Estimated by a model fitted to DFT

Formula  Method  Remark  Interfacial work of separation [J/m2]
Cmcm ZrSi(010) on P42/nmc HfO2(001)  ML-estimated r2SCAN+rVV10  this method failed a lab check: work of separation  1.03
Rh(001) deposited on Mo-ended A15-type Mo₃Si(001)  ML-estimated r2SCAN+rVV10  this method has passed no lab check, and failed one on pairs that react  5.42
film of HfO₂(010) [Pbca] on monoclinic HfSe₃(001)  ML-estimated r2SCAN+rVV10  -  0.38
Fe(110) deposited on rock salt-type LiF(001)  ML-estimated r2SCAN+rVV10  this method failed a lab check: a work of adhesion's change between two substrates  0.41
film of rutile-type IrO₂(100) on orthorhombic CrB(010)  ML-estimated r2SCAN+rVV10  -  4.25
Cu₃Au(111) deposited on C40-type NbSi₂(0001)  ML-estimated r2SCAN+rVV10  this method has passed no lab check, and failed one on pairs that react  3.23
film of cubic YZn(111) on tetragonal TaRu(110)  ML-estimated r2SCAN+rVV10  -  3.42
film of tetragonal FeNi(100) on monoclinic Cu₂GeSe₃(010)  ML-estimated r2SCAN+rVV10  this method failed a lab check: work of separation  2.24
film of hexagonal WC(101̄0) on tetragonal TiAl₃(112)  ML-estimated r2SCAN+rVV10  -  3.9
film of hexagonal Sr(101̄0) on hexagonal LaSeF(0001)  ML-estimated r2SCAN+rVV10  this method failed a lab check: work of separation  1.42
film of tetragonal Ti₃Ge(101) on NaCl-type NaI(110)  ML-estimated r2SCAN+rVV10  this method failed a lab check: work of separation  0.75
film of tetragonal Ti₂N(210) on cubic CoSi(111)  ML-estimated r2SCAN+rVV10  -  4.41
film of face-centered cubic Pd(100) on cubic CdSe(110)  ML-estimated r2SCAN+rVV10  this method failed a lab check: work of separation  1.82
film of trigonal Ti₆O(101̄0) on monoclinic MgWO₄(010)  ML-estimated r2SCAN+rVV10  this method failed a lab check: work of separation  2.5
film of L12 TmIn₃(110) on orthorhombic ZrGe₂(001)  ML-estimated r2SCAN+rVV10  -  1.71
film of trigonal Tm₂O₂S(011̄1) on tetragonal BaWO₄(101)  ML-estimated r2SCAN+rVV10  -  0.61
film of γ-Ni(111) on hexagonal NiSb(101̄1)  ML-estimated r2SCAN+rVV10  -  2.95
film of CrB-type TaB(010) on tetragonal MoB(001)  ML-estimated r2SCAN+rVV10  -  7.22
film of orthorhombic Sr₂Sn(100) on pyroxene-type BiGaO₃(100)  ML-estimated r2SCAN+rVV10  -  1.58
film of cubic TbHg(110) on rutile-type IrO₂(110)  ML-estimated r2SCAN+rVV10  -  4.18
film of hexagonal Ru(0001) on monoclinic MgV₂O₆(001)  ML-estimated r2SCAN+rVV10  this method failed a lab check: work of separation  1.35
Cmcm TaB(010) on Pnma GeSe(100)  ML-estimated r2SCAN+rVV10  this method failed a lab check: work of separation  2.95
film of Co2Si-type Ni₂Ge(100) on orthorhombic SrH₂(100)  ML-estimated r2SCAN+rVV10  this method failed a lab check: work of separation  1.93
film of hexagonal Cd(0001) on cubic LuS(100)  ML-estimated r2SCAN+rVV10  -  1.12
film of tetragonal MoB(001) on cubic SrMg(100)  ML-estimated r2SCAN+rVV10  -  2.29
Y(0001) on ZrSi2(001) (C49 structure)  ML-estimated r2SCAN+rVV10  this method has passed no lab check, and failed one on pairs that react  2.78
film of cubic HfW₂(111) on hexagonal Pt₂Si₃(0001)  ML-estimated r2SCAN+rVV10  -  4.54
Fe(110) deposited on TaN-ended ε-Fe2N-type Ta₂N(1̄21̄1)  ML-estimated r2SCAN+rVV10  this method has passed no lab check, and failed one on pairs that react  4.18
Pb(111) on Sn-ended Ti2SnC(0001) (211 MAX structure)  ML-estimated r2SCAN+rVV10  this method has passed no lab check, and failed one on pairs that react  1.14
film of hexagonal ZnS(0001)A [4H polytype] on hexagonal Li₃As(101̄0)  ML-estimated r2SCAN+rVV10  -  0.83
film of rhombohedral HgIn(011̄2) on rhombohedral Ni₃S₂(213̄1)  ML-estimated r2SCAN+rVV10  -  1.01
Sc(0001) deposited on Ti-ended Mn5Si3-type Ti₅Si₃(0001)  ML-estimated r2SCAN+rVV10  this method has passed no lab check, and failed one on pairs that react  2.85